According to ML-HSE06, RbScF6 (space group R-3) has a normal-incidence reflectance below the band gap of 0.0342. According to ML-r2SCAN and r2SCAN+rVV10, AgBaLaS2Se (space group Cmcm) has a normal-incidence reflectance below the band gap of 0.171. According to ML-HSE06, FeGe2O5 (space group C2/c) has a normal-incidence reflectance below the band gap of 0.101. At the ML-HSE06 level, F3LaOSr (space group P2/c) shows a normal-incidence reflectance below the band gap of 0.0581. According to ML-r2SCAN+U and PBEsol+U, Ga2GeO4 (space group I4_1/a) has a normal-incidence reflectance below the band gap of 0.120. According to ML-r2SCAN and r2SCAN+rVV10, AgBa2LaPt2S2Se4 (space group P-1) has a normal-incidence reflectance below the band gap of 0.234. According to ML-HSE06, CdCuRbS2 (space group C2) has a normal-incidence reflectance below the band gap of 0.118. According to ML-HSE06, AsCuNa2 (space group Cmcm) has a normal-incidence reflectance below the band gap of 0.237.